Al2Zn3B4Mo (P4/mmm) by ML-r2SCAN => resistivity ρ at 300 K 12.9 uOhm cm
Y2MgCu16 (R3m, #160) by ML-r2SCAN => resistivity ρ at 300 K 15.3 uOhm cm
Pt5ZnN (P4/mmm) by ML-PBEsol + spin-orbit coupling => resistivity ρ at 300 K 38.1 uOhm cm
SrTi9Zn4 (I4/mcm) by ML-r2SCAN => resistivity ρ at 300 K 137 uOhm cm